## Sn4Ac4RbCs3Se12 (space group P63/m, #176)
ML-r2SCAN meta-GGA results
E_f: -1.53 eV/atom

## MgLu12NaH3O18 (space group P42bc, #106)
ML-HSE06 hybrid DFT results
estimated electronic band gap: 4.59 eV

## Si0.21875Ge0.78125/Sn on Si(001)
ML-HSE06 + SOC results
remark: this method failed a lab check
conduction-band offset (Sn minus Si0.21875Ge0.78125): -0.11 eV

## Cu3Ga3Cd4Zn2Se12 (space group I-4, #82)
an ML model of a calculation of effective masses (r2SCAN on HSE06's structure, without spin-orbit coupling) results
⟨mh*⟩: 0.92 m_e

## a-La0.6Al0.4O1.5/gallium nitride insulator-semiconductor interface
ML-r2SCAN with hybrid band edges results
remark: a learned potential made the glass; this method failed a lab check
CBO (La0.6Al0.4O1.5 relative to GaN): 1.99 eV

## P-4m2 HgCdTe2(100) [zincblende (110)] on Pnma GdScO3(100)
ML-r2SCAN+rVV10 with HSE06 band edges results
remark: 4f levels left out
valence-band offset (HgCdTe2 minus GdScO3): 2.39 eV

## ZnBa5Ge3O12 (space group P-43m, #215), In_Ba defect, in the growth environment that most promotes this defect
ML-r2SCAN with HSE06 band edges results
remark: further charges may be stable
formation energy with the Fermi level at midgap: 1.03 eV

## Hf3Rh4Ag (space group R-3m)
ML-r2SCAN meta-GGA results
intraband plasma frequency: 3.82 eV

## BiCrO3 (bismuth chromite) (space group P21/c, #14), (21-1)-oriented surface, from the bulk band edges
ML-r2SCAN+U results
E_vac − E_VBM: 5.06 eV

## amorphous Y46Ta43Al11 oxide
ML-r2SCAN+rVV10 results
remark: a learned potential made the glass
gravimetric density: 6.56 g/cm^3

## SnY3NaS7 (space group P1, #1)
ML-r2SCAN meta-GGA results
static relative permittivity: 15.0

## Th4N3 (space group R3m, #160), V_N^{0} defect, N-rich regime
ML-r2SCAN meta-GGA results
formation enthalpy: 3.93 eV